ML-DFT-HSE06 predicts that monoclinic La<sub>24</sub>RhSb<sub>7</sub>S<sub>48</sub> (space group #8) has an estimated band gap of 1.80 eV.
ML-DFT-HSE06 predicts that LiTl2PaSe4 (space group P2/m) has an estimated band gap of 1.32 eV.
ML-DFT-HSE06 gives triclinic Zn<sub>11</sub>SnTe<sub>2</sub>Se<sub>2</sub>S<sub>8</sub> (space group #1) an estimated band gap of 1.81 eV.
ML-DFT-HSE06 gives monoclinic TlV<sub>2</sub>I<sub>8</sub> (space group #12) an estimated band gap of 0.00 eV.
ML-DFT-HSE06 gives K<sub>2</sub>RbBAs<sub>2</sub> (space group P-1, triclinic) an estimated band gap of 2.12 eV.
ML-DFT-HSE06 predicts that orthorhombic Hg<sub>3</sub>NbF<sub>11</sub> (space group #69) has an estimated band gap of 4.00 eV.
ML-DD-r2SCANH with spin-orbit coupling gives LiTaO2 (space group P63/mmc) an estimated band gap of 2.77 eV.
ML-DFT-HSE06 predicts that hexagonal C<sub>6</sub>H<sub>6</sub>CdINO<sub>3</sub> (space group #182) has an estimated band gap of 4.11 eV.
ML-DFT-HSE06 gives Y24Sn3S37 (space group P3m1) an estimated band gap of 0.98 eV.
ML-DFT-HSE06 gives tetragonal ZrCo<sub>5</sub>Si (space group #123) an estimated band gap of 0.00 eV.
ML-DFT-HSE06 predicts that monoclinic SnHN (space group #14) has an estimated band gap of 1.72 eV.
ML-DFT-HSE06 gives orthorhombic LiBiZrS<sub>4</sub> (space group #74) an estimated band gap of 1.74 eV.